- Sb(N3)3 (antimony(III) azide) (R-3, no. 148): ML-r2SCAN+rVV10 distance to the next conduction band 0.4 eV